cubic BeIr2 (Fd-3m, cubic), (210) facet by ML-r²SCAN+rVV10 => γ_surf 2.40 J/m2